These calculated values have been blurred a little, so none is exact.

The approximate r2SCAN (Ansatz, on VASP's structure) segregation energy from the bulk for substitutional P on Si site 1 (2 Ti and 4 Si neighbors) in the film of the amorphous Ti0.50Si0.50/Si contact (sample 6) is about -0.5 eV.
The predicted segregation energy (from the interior of Si) for a substitutional Sn impurity (Ge or Si site) at the Si0.5Ge0.5-on-Si(111) interface (1.95×10¹⁴ cm⁻²) (remark: the alloy is an ordered stand-in), using approximate hybrid DFT (HSE06), is about 0.0 eV.
The table lists the approximate hybrid DFT (HSE06) transition level above valence band (+1/-1) for the Ta_Zr–Ca_Zr complex in monoclinic O2Zr (remark: the host may rearrange around Ca_Zr–Ta_Zr(+1)) as about 1.0 eV.
This section concerns the Ti_Hf–Sc_Hf complex in monoclinic HfO2, whose binding energy (positive if they attract) (between neutral defects) in approximate hybrid DFT (HSE06) is 0.13 eV.
Our approximate HSE06 (Ansatz, unrelaxed) estimate of the shift of the electron barrier for As for Ge in the film (site 3, with 1 Ti and 3 Ge as neighbours) at a contact of amorphous Ti0.50(Si,Ge)0.50 on Si0.5Ge0.5, sample 11 is -0.10 eV.
Based on approximate HSE06 + SOC, the hole barrier from the first layer into the second for In0.375Ga0.625As/In0.75Al0.25As on InP(001) is estimated at about -0.08 eV.
For the S_O–N_O complex in β-Ga2O3, the lowest energy found relative to the nearest pair (charge -1, 4.41 Å apart) at the approximate DFT (r2SCAN) level of theory is 0.05 eV.
For the v_Zn–v_Zn complex in monoclinic GaInO4Zn (P2/m, no. 10, chemically ordered alloy) (remark: v_Zn–v_Zn can rearrange into a lower defect), the transition level above valence band (-1/-3) expected from approximate DFT (r2SCAN) is about 0.71 eV.
Evaluating the solute-vacancy binding energy (positive if they attract) for vacancy-assisted diffusion of substitutional Mg on Nb sites in bcc Nb (Im-3m, no. 229) with approximate DFT (r2SCAN) gives about 0.4 eV.
The approximate hybrid DFT (HSE06) binding energy (positive if they attract) (between neutral defects) for the Sr_Hf–C_O complex in monoclinic HfO2 (P21/c, no. 14) (remark: the host may rearrange around Sr_Hf(0)) is about 5.2 eV.
Modelling the v_O–Al_Hf complex in m-HfO2 with approximate DFT (r2SCAN), one finds that the lowest energy found relative to the nearest pair (charge +1, 4.87 Å apart) is about 0.66 eV.
Going by approximate DFT (r2SCAN), the migration barrier (in all three dimensions) for Ge hopping between interstitial positions in 3C-CSi (F-43m, no. 216, +4 charge state) should be about 3.86 eV.
